Output of a DFT surrogate for materials that may not exist (not simulated directly)

Within ML-DFT-r2SCAN, W$_{4}$Gd$_{2}$In$_{5}$ in P2/m is found to have a minimum plasma frequency of 2.1 eV.